ML-r²SCAN gives Cs4PbS4 (Pa-3) a valence-band hole effective mass of 9.5 mₑ.
ML-r²SCAN predicts that the Sr3O2 (01-12) surface (P-3m1) has an E_vac − EF of 2.29 eV.
an ML model of the study of a defect (r2SCAN, against HSE06's band edges, with one trapped carrier's self-interaction removed) gives yttrium on the niobium site in GeNb2O6 (C2/c) (remark: further charges may be stable) a ΔEf of the defect at midgap under optimal growth conditions for its formation of 1.71 eV.
ML-r2SCAN+rVV10 on a learned potential's paths gives Te migration by the vacancy mechanism in BaTe3 (Pmm2) (path: the easiest) a migration barrier of 0.43 eV.
an ML model of a dielectric-dependent hybrid + spin-orbit coupling gives BaTiO3/Ca0.5Pb0.5ZrO3 on K0.5Ag0.5NbO3(001) (remark: this method failed a lab check) a conduction band offset of Ca0.5Pb0.5ZrO3 with respect to BaTiO3 of 2.03 eV.
ML-r²SCAN predicts that MgAg7 (Fm-3m) has a B0 of 96 GPa.
ML-r2SCAN+rVV10 gives a Cu3Au(111) contact to 1L-MoSSe (S side down) a work of adhesion W_adh for rigid separation of 0.85 J/m2.
an ML model of a dielectric-dependent hybrid + spin-orbit coupling predicts that β-Al0.25Ga1.75O3/β-Al0.5In0.5GaO3 on β-Al0.75In0.5Ga0.75O3(001) (remark: this method failed a lab check) has a conduction band offset of β-Al0.5In0.5GaO3 with respect to β-Al0.25Ga1.75O3 of -0.11 eV.
ML-r²SCAN predicts that RuRhSb2 (Pmc2_1) has a predicted band gap Eg of 0.00 eV.
ML-r²SCAN predicts that Ca3ScNb2O9 (P-3m1) has a Drude plasma frequency of 2.41 eV.
ML-r2SCAN+rVV10 predicts that I4/mcm RbN3(001) on P-43n Ag3PO4(110) (remark: this method failed a lab check) has an interface separation energy of 0.72 J/m2.
ML-HSE06 predicts that Rb2HgCl3 (P3m1) has a predicted band gap Eg of 2.32 eV.